Estimated by a model fitted to DFT

Task: estimate the ML-r2SCAN+rVV10 result for Na(100) [Im-3m] grown on Pd(111) [Fm-3m].
Answer: ideal work of separation 1.9 J m-2

Q: What does ML-r2SCAN+rVV10 give for Pt(110) [Fm-3m] grown on HoHg(110) [Pm-3m]?
A: The ideal work of separation is 4.53 J m-2.

Task: estimate the ML-r2SCAN+rVV10 result for RbCl(100) [Fm-3m] grown on HoNiSb(110) [F-43m].
Answer: ideal work of separation 0.52 J m-2

Task: estimate the ML-r2SCAN+rVV10 result for Ru7B3(0001) [P63mc] grown on K2O(111) [Fm-3m] (remark: this method failed a lab check: work of separation).
Answer: ideal work of separation 0.84 J m-2

Q: What does ML-r2SCAN+rVV10 give for Fm-3m Ir(111) on P-421c Pd4S(100)?
A: The ideal work of separation is 3.75 J m-2.

Q: What does ML-r2SCAN+rVV10 give for IrO2(110) [P42/mnm] grown on YZn(100) [Pm-3m]?
A: The ideal work of separation is 5.7 J m-2.

Task: estimate the ML-r2SCAN+rVV10 result for I41/amd Mo2N(001) on Pnma LaAsTe(101) (remark: this method failed a lab check: work of separation).
Answer: ideal work of separation 1.46 J m-2

Task: estimate the ML-r2SCAN+rVV10 result for Cu(111) [Fm-3m] grown on Pd4S(100) [P-421c].
Answer: ideal work of separation 3.33 J m-2

Q: What does ML-r2SCAN+rVV10 give for SrSn(010) [Cmcm] grown on ErMg(100) [Pm-3m]?
A: The ideal work of separation is 1.12 J m-2.

Task: estimate the ML-r2SCAN+rVV10 result for Mo(110) [Im-3m] grown on ZnCN2(110) [I-42d] (remark: this method failed a lab check: work of separation).
Answer: ideal work of separation 1.54 J m-2

Q: What does ML-r2SCAN+rVV10 give for V3B2(100) [P4/mbm] grown on Mg(10-10) [P63/mmc]?
A: The ideal work of separation is 2.57 J m-2.

Q: What does ML-r2SCAN+rVV10 give for Y3Ge4(001) [Cmcm] grown on Pd7Se4(100) [P21212]?
A: The ideal work of separation is 2.96 J m-2.

Task: estimate the ML-r2SCAN+rVV10 result for Ta5N6(10-10) [P63/mcm] grown on HfZrO4(001) [P-1] [baddeleyite (001)] (remark: this method failed a lab check: work of separation).
Answer: ideal work of separation 2.93 J m-2

Task: estimate the ML-r2SCAN+rVV10 result for CaNb2O4(010) [Pbcm] grown on K3P(10-10) [P63/mmc].
Answer: ideal work of separation 0.77 J m-2

Task: estimate the ML-r2SCAN+rVV10 result for Ni3Ge(111) [Pm-3m] grown on Ba3Nb2O8(0001) [R-3m] (remark: this method failed a lab check: work of separation).
Answer: ideal work of separation 0.45 J m-2

Task: estimate the ML-r2SCAN+rVV10 result for Pnma SrNbO3(100) on Im-3m V(110).
Answer: ideal work of separation 2.88 J m-2

Q: What does ML-r2SCAN+rVV10 give for WC(10-11) [P-6m2] grown on CdSe(11-20) [P63mc] (remark: this method failed a lab check: work of separation)?
A: The ideal work of separation is 1.88 J m-2.

Task: estimate the ML-r2SCAN+rVV10 result for Pmn21 Cu2HgSiS4(010) on I4/mcm RbN3(100).
Answer: ideal work of separation 0.38 J m-2

Task: estimate the ML-r2SCAN+rVV10 result for Ni3S2(10-11) [R32] grown on AlAs(100) [F-43m] (remark: this method failed a lab check: work of separation).
Answer: ideal work of separation 1.52 J m-2

Q: What does ML-r2SCAN+rVV10 give for Pt(100) [Fm-3m] grown on Ca4P2O(001) [I4/mmm] (remark: this method failed a lab check: work of separation)?
A: The ideal work of separation is 2.51 J m-2.

Q: What does ML-r2SCAN+rVV10 give for ZrO2(101) (tetragonal zirconia type) covered by Ca(111) (remark: this method failed a lab check: a work of adhesion's change between two substrates)?
A: The ideal work of separation is 1.07 J m-2.

Task: estimate the ML-r2SCAN+rVV10 result for FeB-type HfSi(111) covered by Hf(0001) (remark: this method has passed no lab check, and failed one on pairs that react).
Answer: ideal work of separation 3.61 J m-2

Task: estimate the ML-r2SCAN+rVV10 result for FeNi3(100) [Pm-3m] grown on TaSi2(0001) [P6422].
Answer: ideal work of separation 5.38 J m-2

Q: What does ML-r2SCAN+rVV10 give for Ba2SnO4(001) [I4/mmm] grown on LiCl(100) [Fm-3m]?
A: The ideal work of separation is 0.35 J m-2.